Compound  Space group  Theory  Shear elastic modulus [GPa]
ZrTaNi<sub>2</sub>Ir<sub>2</sub>  Cm, #8  ML-r²SCAN  91
Ba<sub>7</sub>CoAs<sub>8</sub>Rh<sub>8</sub>  I-4m2, #119  ML-r²SCAN  33